Estimates for ideal, clean interfaces

Ta2Ni(211) (I4/mcm)/BaTiO3(210) (P4mm) interface / ML-predicted r2SCAN+rVV10 (remark: this method failed a lab check: work of separation) / work of separation per unit area 2.7 J/m2